These calculated values have been blurred a little, so none is exact.

With exchange and correlation described by approximate r2SCAN meta-GGA, the metastable trap level Et − Ev (+5/+4) for N_O-H_i in o-HfO2 (Pca2_1) is 0.6 eV.
Approximate r2SCAN (Ansatz, relaxing) predicts the grain boundary segregation energy per defect for a Σ5 twist (100) grain boundary in Cu with S in hole 1 and S for its tight atom to be -0.63 eV.
Question: For S for Si in plane 4 (site 1, with 2 Ge and 2 Si as neighbours) at a contact of amorphous Ti0.50(Si,Ge)0.50 on Si0.5Ge0.5, wide sample 5, what is the electron Schottky barrier shift ΔφBn in approximate HSE06 + SOC? Answer: -0.51 eV.
If approximate PBE0 is used for Al_Zr-Cl_O in monoclinic ZrO2 (remark: the host may rearrange around Al_Zr–Cl_O(+4); the host may rearrange around Al_Zr(+1); the host may rearrange around Cl_O(+3)), the resulting association energy ((Al_Zr–Cl_O)•••• from Al_Zr• + Cl_O•••, > 0 is attractive) is about 1.8 eV.
As for a hexagonal Ti3Se4 (11-20) contact on hexagonal InN (10-10) (remark: this method failed a lab check: a barrier's change between two metals on one substrate), the φBp with approximate r2SCAN+rVV10 with HSE06 band edges comes out at 1.58 eV.
For the impurity-induced band-offset change (Ge minus Si) for carbon substituted for germanium or silicon at the interface of Ge grown on Si(001) (1.69×10¹⁴/cm²), the approximate r2SCAN meta-GGA value is about -0.01 eV.
The entry for C_Si-S_O in quartz (SiO2) (P3_221) (remark: C_Si–S_O can rearrange into a lower defect) records the approximate HSE06 hybrid DFT association energy (neutral defects, > 0 is attractive) as 0.8 eV.
Method: approximate r2SCAN meta-GGA; property: E(Si site, 6th atomic layer of Si0.25Ge0.75) − E(main interface site); structure: Bi substituting for Ge or Si at the interface of Ge grown on Si0.25Ge0.75(001) (1.59×10¹⁴/cm²) (remark: the alloy is an ordered stand-in); value: about -0.02 eV.
Method: approximate r2SCAN+rVV10 with HSE06 band edges; property: conduction band discontinuity ΔEc (positive if higher in BiOCl); structure: the 2D heterostructure BiOCl/antimonene; value: -1.23 eV.
[approximate r2SCAN (VASP, relaxed, spin orbit: False)] The bulk-to-site segregation energy for the In dopant occupying void site 2, surrounded by 2 Ti and 6 Si atoms, in the film of amorphous-Ti0.50Si0.50-on-Si contact sample 21 is about -0.75 eV.
If approximate HSE06 hybrid DFT is used for Se_Si-O_i in c-Si, the resulting trap depth Ec − Et (+2/+1) is 0.2 eV.
Based on approximate r2SCAN+rVV10 with HSE06 band edges, the valence band discontinuity ΔEv (positive if higher in MoSe2) for the 2D heterostructure LaOBr/MoSe2 (remark: this method failed a lab check: barrier for holes) is estimated at 2.10 eV.
Here the GB segregation energy at the energetically preferred site for Re-doped Co at 450 K is given by approximate r2SCAN meta-GGA as about -0.4 eV.
For a system consisting of Cu as an interstitial at the interface of Si on Si0.75Ge0.25(001) (0.83×10¹⁴ per cm²) (remark: the alloy is an ordered stand-in), the approximate r2SCAN meta-GGA solute segregation energy ΔE_seg referenced to a bulk-like site in Si is about -0.01 eV.
Note that the approximate r2SCAN+rVV10 with HSE06 band edges valence band discontinuity ΔEv (positive if higher in Gd2O3) for Ia-3 Gd2O3(110) on Fd-3m Si(110) (remark: 4f levels left out) is -3.49 eV.
The short answer is that the approximate HSE06 hybrid DFT trap level Et − Ev (+1/0) for In_Sn-H_i in rutile SnO2 (P4_2/mnm) is -0.47 eV.
For a system consisting of Y3Zr in contact with amorphous SiO2 (remark: a learned potential made the glass), the approximate r2SCAN meta-GGA unrelaxed W_sep is 3.08 J/m^2.
